# Output of a DFT surrogate for possibly hypothetical materials (not simulated directly)

compound; space group; system; method; remark; result
monoclinic K2V2Te3SeF4; C2/c, No. 15; -; ML-r2SCAN+U; -; me* 1.53 mₑ
cubic CaSe(100)/tetragonal Cu2S(101), coincidence cell 2; -; -; ML-r2SCAN+rVV10; this method failed a lab check; work of separation per unit area 0.72 J m⁻²
rhombohedral MgCdTe2; R3m, No. 160; potassium substituting for cadmium (KCd), at the chemical potential limit most favorable to the defect; ML-r2SCAN+rVV10 with HSE06 band edges; further charges may be stable; formation energy ΔEf with the Fermi level at the center of the bandgap 1.42 eV
tetragonal Rb3MgH5; I4/mcm, No. 140; -; ML-r2SCAN; -; hole effective mass mp* 1.22 mₑ